Estimates from a network trained on simulations (not first-principles results):

Crystal  Functional  Remark  Band offset CBM(second layer) − CBM(first layer) [eV]
MgxZn1−xO (x = 0.3125)/AlxGa1−xN (x = 0.125) heterostructure, strained to GaN (0001)  ML-HSE06 with spin–orbit coupling  this method failed a lab check  0.07
InP/AlAs1−xSbx (x = 0.4375) heterostructure, strained to Hg0.1875Cd0.8125S (110)  ML-HSE06 with spin–orbit coupling  this method failed a lab check  0.57
Ge/Si0.15625Ge0.75Sn0.09375 heterostructure, strained to GaAs (110)  ML-HSE06 with spin–orbit coupling  this method failed a lab check  -0.06
CdS1−xTex (x = 0.1875)/InAs heterostructure, strained to InAs (001)  ML-HSE06 with spin–orbit coupling  this method failed a lab check  -0.43
InAs1−xPx (x = 0.6875)/In0.125Ga0.875As0.4375Sb0.5625 heterostructure, strained to GaAs0.5625Sb0.4375 (001)  ML-HSE06 with spin–orbit coupling  this method failed a lab check  0.29
Si1−xGex (x = 0.125)/In0.5Al0.1875Ga0.3125P heterostructure, strained to GaAs (110)  ML-HSE06 with spin–orbit coupling  this method failed a lab check  0.59
GaAs/InxGa1−xAs (x = 0.3125) heterostructure, strained to InAs (001)  ML-HSE06 with spin–orbit coupling  this method failed a lab check  -0.10
InAs1−xPx (x = 0.25)/In0.3125Al0.6875As0.5625Sb0.4375 heterostructure, strained to GaSb (110)  ML-HSE06 with spin–orbit coupling  this method failed a lab check  0.91
In0.9375Ga0.0625As/In0.5Al0.4375Ga0.0625As0.4375Sb0.5625 on InAs(001)  ML-HSE06 with spin–orbit coupling  this method failed a lab check  0.86
HgxZn1−xS (x = 0.3125)/CdSe1−xTex (x = 0.375) heterostructure, strained to GaAs (001)  ML-HSE06 with spin–orbit coupling  this method failed a lab check  -0.04
GaAs1−xPx (x = 0.25)/Al0.3125Ga0.6875As0.75Sb0.25 heterostructure, strained to GaAs (001)  ML-HSE06 with spin–orbit coupling  this method failed a lab check  0.16
InxGa1−xP (x = 0.3125)/GaAs1−xPx (x = 0.6875) heterostructure, strained to GaAs (001)  ML-HSE06 with spin–orbit coupling  this method failed a lab check  -0.08
In0.3125Ga0.6875As0.8125Sb0.1875/AlxGa1−xAs (x = 0.375) heterostructure, strained to GaAs (001)  ML-HSE06 with spin–orbit coupling  this method failed a lab check  0.55
Si0.09375Ge0.90625/Si0.875Ge0.125 on Si0.75Ge0.25(110)  ML-HSE06 with spin–orbit coupling  this method failed a lab check  -0.24
In0.75Al0.0625Ga0.1875P/In0.3125Al0.6875As0.5625Sb0.4375 heterostructure, strained to InP (001)  ML-HSE06 with spin–orbit coupling  this method failed a lab check  0.55
InxGa1−xSb (x = 0.5)/HgxZn1−xSe (x = 0.0625) heterostructure, strained to GaAs (001)  ML-HSE06 with spin–orbit coupling  this method failed a lab check  0.16